Estimates, from a fitted model

For each compound: ML-estimated highest Raman-active frequency [cm^-1]; ML-estimated Debye temperature [K]; ML-estimated coefficient of thermal conductivity [W/(m K)]; ML-estimated bulk modulus [GPa]; ML-estimated enthalpy of formation [eV per atom]
Li2SrO2 is 513 550 6.4 80 -2.45
Li0.94Fe0.25Co0.75O2 is 607 570 5.3 150 -1.76
CaZn(CO3)2 (#148) is 1429 520 3.2 100 -2.10
Si3Co3As2O12 is 1061 460 2.7 80 -2.12
Cu0.8633Pd0.0267C2 is 1819 400 11 75 0.44
Y3Co3SiO11 is 841 550 3.4 190 -2.78
BaHfV2O8 is 976 330 2.9 56 -2.98
Cs6OBr4 is 217 120 0.48 15 -1.83